A fitted model's guesses for real and hypothetical materials.

crystal & space group & method & result \\
\hline
Cu$_3$SSe$_2$TaTe & P2$_1$, no. 4 & ML-DFT (r2SCAN) & α$_h$ 0.113 \\
AlGaLaPd$_2$ & P4/nmm, no. 129 & ML-DFT (r2SCAN) & interband ε$_2$ at 1.25 eV 22.3 \\